Rough figures, taken from calculations and perturbed at random

Q: What does approximate HSE06 give for the Ga_Si-Li_i complex in silicon?
A: The binding energy of the 0 complex is 0.71 eV.

Q: What does approximate HSE06 give for substitutional Sn on the In site adjacent to P occupying one In site in zinc-blende InP?
A: The binding energy in the neutral charge state is 0.53 eV.

Task: estimate the approximate HSE06 result for Mg on Cu's site next to interstitial H in cuprite Cu2O (remark: the host may rearrange around Mg_Cu–H_i(+1)).
Answer: binding energy of the +1 complex 0.63 eV

Q: What does approximate HSE06 give for an extra, interstitial H atom beside a missing Sn atom in α-SnO (P4/nmm)?
A: The complex binding energy for total charge -1 is 2.14 eV.

Task: estimate the approximate HSE06 result for a vacancy of Al next to interstitial H in zinc-blende AlAs (remark: v_Al–H_i can rearrange into a lower defect; v_Al can rearrange into a lower defect).
Answer: binding energy (attraction positive) for v_Al(0) + H_i(+1) → v_Al–H_i(+1) 0.96 eV

Q: What does approximate HSE06 give for a vacancy on the Te sublattice and the Ag-on-Cd substitution on neighbouring sites in zinc-blende CdTe (F-43m)?
A: The binding energy with pair and constituents neutral is 1.5 eV.

Task: estimate the approximate HSE06 result for a nearest-neighbor pair of Si replacing a Ga atom and Be on the Ga site in zinc-blende GaAs.
Answer: binding energy in the neutral charge state 1.62 eV

Q: What does approximate HSE06 give for a nearest-neighbor pair of a Sc atom occupying an Al site and a C atom occupying a N site in wurtzite AlN?
A: The charge-conserving binding energy for C_N(0) + Sc_Al(0) → C_N–Sc_Al(0) is 0.64 eV.

Task: estimate the approximate HSE06 result for the S_O-H_i complex in β-Ga2O3.
Answer: binding energy (positive if they attract) (between neutral defects) 0.15 eV

Task: estimate the approximate HSE06 result for carbon replacing an oxygen atom next to germanium on the indium site in bixbyite In2O3 (Ia-3) (remark: the host may rearrange around C_O–Ge_In(+7); C_O–Ge_In(+7) may not be converged; C_O(+6) may not be converged).
Answer: pair binding energy (C_O(+6) + Ge_In(+1) → C_O–Ge_In(+7)) -1.37 eV

Task: estimate the approximate HSE06 result for Li at a site normally held by Mg and a single Ga atom replacing Mg on neighbouring sites in rock-salt MgO.
Answer: binding energy at E_F = mid-gap 0.28 eV

Task: estimate the approximate HSE06 result for the first-neighbour pair formed by Si substituting for C and the Ga_Si substitutional defect in 4H-SiC (remark: Ga_Si–Si_C(+1) can rearrange into a lower defect; Ga_Si–Si_C can rearrange into a lower defect).
Answer: binding energy of the +1 complex 1.56 eV

Task: estimate the approximate HSE06 result for a nearest-neighbor pair of a H_i interstitial and a Mg_Zr substitution in monoclinic ZrO2 (P21/c).
Answer: pair binding energy at total charge -3 -0.21 eV

Q: What does approximate HSE06 give for one Ca atom in place of a host Ga atom and a single Li atom replacing Ga side by side in wurtzite GaN (P63mc) (remark: the host may rearrange around Ca_Ga–Li_Ga(+1))?
A: The binding energy (Fermi level at the valence band's top) is 1.59 eV.

Task: estimate the approximate HSE06 result for an extra H atom between lattice sites in the first coordination shell of interstitial H in cubic BN.
Answer: binding energy (positive if they attract) (Fermi level at mid-gap) 1.81 eV

Task: estimate the approximate HSE06 result for F on O's site next to a vacancy of Zr in ZrSiO4 (I41/amd) (remark: the host may rearrange around F_O–v_Zr(+1); the host may rearrange around v_Zr(0)).
Answer: binding energy of the complex formed via F_O(+1) + v_Zr(0) → F_O–v_Zr(+1) 1.43 eV